Surrogate-model predictions

1. 4H-SiC in P63mc, complex of Bi substituting for Si and Cl in place of one Si atom: surrogate HSE06 (remark: shallow levels aren't counted) thermodynamic +4/+3 level above the valence band 0.27 eV